Machine-learning estimates, not calculations

According to ML-predicted r2SCAN+rVV10, a Tm(10-10) (P63/mmc)/La10Si8O3(10-10) (P6/mmm) stack has a work of separation W_sep of 2.2 J/m2.
According to ML-predicted r2SCAN+rVV10, an Ag(110) (Fm-3m)/HfZrO4(001) (P-1) [baddeleyite (001)] stack (remark: this method failed a lab check: work of separation) has a work of separation W_sep of 0.8 J/m2.